Task: estimate the ML model of the study of adsorption in HSE06 (starting from r2SCAN's structures) result for the rhombohedral Sc2AsS (10-14) surface (R-3m, rhombohedral).
Answer: HSE06 ΔE_ads(O) -0.1 eV

Q: What does ML-r2SCAN meta-GGA give for rhombohedral Hf3InF15 (R-3c, rhombohedral)?
A: The valence-band hole effective mass is 15 m_0.

Task: estimate the ML-r2SCAN meta-GGA result for the hexagonal Cu2Nd14P6Te7 (20-21) surface (P6_3/mmc, hexagonal).
Answer: specific surface energy 0.9 J/m^2

Q: What does ML-r2SCAN+rVV10 give for TaN(10-10) (P-62m) covered by Pt(111) (remark: this method failed a lab check)?
A: The interfacial work of separation is 4.5 J/m^2.

Q: What does ML-HSE06 hybrid DFT give for the (0001) surface of Pt3B8S14 (P-3) (from the bulk band edges)?
A: The E_vac − E_VBM is 6.0 eV.

Q: What does ML-r2SCANh give for monoclinic Al2NaO2N (Pm, monoclinic)?
A: The ε(0) is 7.

Task: estimate the ML-r2SCAN meta-GGA result for phosphorus in aluminum at 550 K.
Answer: intergranular segregation free energy -0.6 eV

Task: estimate the ML-r2SCAN+rVV10 result for cubic ZrO2(110) covered by FePd(101) (remark: this method failed a lab check).
Answer: interfacial work of separation 1.8 J/m^2

Q: What does ML-r2SCAN meta-GGA give for the (001) surface of CoRhSi (Cmcm)?
A: The workfunction is 4.6 eV.

Q: What does ML-r2SCAN+rVV10 with HSE06 band edges give for R-3m GaGeTe(0001) on C2/c Ta2O5(100)?
A: The ΔEv (GaGeTe relative to Ta2O5) is 4.0 eV.

Task: estimate the ML-HSE06 with spin–orbit coupling result for the AlGaN (Al fraction 0.5)/In0.1875Al0.6875Ga0.125N interface on a (0001) GaN substrate (remark: this method failed a lab check).
Answer: ΔEv (Al0.5Ga0.5N relative to In0.1875Al0.6875Ga0.125N) -0.1 eV

Task: estimate the ML-r2SCAN meta-GGA result for a neutral vacant S site in monoclinic Zr3Na2Tl2S8 (C2/m, monoclinic) (S-rich conditions).
Answer: energy of formation 3.6 eV